Machine-learning estimates, not calculations

compound; theory; remark; result
Rh2P(100)/CuAl2(101); surrogate r²SCAN+rVV10; -; work of separation per unit area 4.59 J/m^2
LiTl(111)/Cu(111); surrogate r²SCAN+rVV10; -; work of separation per unit area 1.84 J/m^2
P63/mmc Tc(0001) on P63/mmc NiSb(10-11); surrogate r²SCAN+rVV10; -; work of separation per unit area 3.12 J/m^2
NbAs(001)/ZrC(100); surrogate r²SCAN+rVV10; -; work of separation per unit area 5.24 J/m^2
bcc W(110)/RuO2(110); surrogate r²SCAN+rVV10; -; work of separation per unit area 4.09 J/m^2
P63/mmc Dy(10-10) on P21/m MoTe2(001); surrogate r²SCAN+rVV10; -; work of separation per unit area 1.73 J/m^2
ZrSi2(010)/Cu3Au(100); surrogate r²SCAN+rVV10; -; work of separation per unit area 4.27 J/m^2
R-3m B(01-12) on P42/nmc ZrO2(001); surrogate r²SCAN+rVV10; -; work of separation per unit area 3.02 J/m^2
Pm(0001)/rhombohedral Al2O3(0001); surrogate r²SCAN+rVV10; this method failed a lab check: work of separation; work of separation per unit area 1.93 J/m^2
GaP(111)A/PbSe(111); surrogate r²SCAN+rVV10; -; work of separation per unit area 0.67 J/m^2
I41md TaP(103) on Pnma Pd3B(001); surrogate r²SCAN+rVV10; -; work of separation per unit area 2.56 J/m^2
P213 CoSi(110) on Pnnm PtGe2(101); surrogate r²SCAN+rVV10; -; work of separation per unit area 2.31 J/m^2
TiAl(101) on TiO2-ended SrTiO3(001) (cubic perovskite structure); surrogate r²SCAN+rVV10; this method failed a lab check: a work of adhesion's change between two substrates; interface separation energy 2.16 J/m^2
LiTl(100)/AlF3(10-14); surrogate r²SCAN+rVV10; this method failed a lab check: work of separation; work of separation per unit area 0.95 J/m^2
P-6m2 TaN(10-11) on P-62m SrP(10-10); surrogate r²SCAN+rVV10; this method failed a lab check: work of separation; work of separation per unit area 2.52 J/m^2
I4/mmm NbPd3(112) on P42/mnm TaO2(100); surrogate r²SCAN+rVV10; -; work of separation per unit area 2.14 J/m^2
Mo3Ga(110)/CdBr2(0001); surrogate r²SCAN+rVV10; this method failed a lab check: work of separation; work of separation per unit area 0.99 J/m^2
P4/nmm SmSF(001) on I-42m Cu2ZnGeSe4(001); surrogate r²SCAN+rVV10; -; work of separation per unit area 0.75 J/m^2
MgCN2(01-12)/MgGeAs2(100); surrogate r²SCAN+rVV10; -; work of separation per unit area 0.5 J/m^2
Ti6O(10-10)/PdSb2(111); surrogate r²SCAN+rVV10; -; work of separation per unit area 3.89 J/m^2
Al(100)/Ni3S2(10-11); surrogate r²SCAN+rVV10; -; work of separation per unit area 2.03 J/m^2
Ni(111)–TaN-terminated Ta2N(11−21) interface; surrogate r²SCAN+rVV10; this method has passed no lab check, and failed one on pairs that react; interface separation energy 4.48 J/m^2
TmMg(100)/CrB4(101); surrogate r²SCAN+rVV10; -; work of separation per unit area 3.85 J/m^2
Mo2B(001)/Ta(110); surrogate r²SCAN+rVV10; -; work of separation per unit area 5.7 J/m^2